Output of a DFT surrogate for real and hypothetical materials

amorphous Al0.7Ba0.3O0.82N0.35 on 4H-SiC by ML-r²SCAN with hybrid band edges (remark: a learned potential made the glass; this method failed a lab check) → electron barrier 0.44 eV
Zn₃SiAs₂S₂ (space group P-4m2, no. 115) by ML-r²SCAN and HSE06 → electronic permittivity 7.23
rhombohedral ZnTiO₃ (0001)/hexagonal InGaO₃ (0001) heterointerface by ML-r²SCAN+rVV10 with HSE06 band edges → valence offset (film less substrate) 0.59 eV
trirutile ZnTa₂O₆, Br replacing O, optimal growth conditions for forming the defect by ML-r²SCAN with HSE06 band edges (remark: further charges may be stable) → formation energy with Fermi level in mid gap 1.39 eV